compound & method & valence offset (film less substrate) [eV] \\
\hline
cubic RbHgF$_{3}$(110) with a hexagonal ZnS(10$\bar{1}$0) [4H polytype] overlayer & ML-r2SCAN+rVV10 with HSE06 band edges & 0.8 \\